Estimates for ideal, clean interfaces

* P-6m2 WN(10-10) on Pnma NiGe(001): estimated r2SCAN+rVV10 work of separation 1.3 J/m²
* Au(111) [Fm$\bar{3}$m] on Li$_2$ZrF$_6$(20$\bar{2}$1) [P$\bar{3}$1m]: estimated r2SCAN+rVV10 (remark: this method failed a lab check: work of separation) work of separation 0.2 J/m²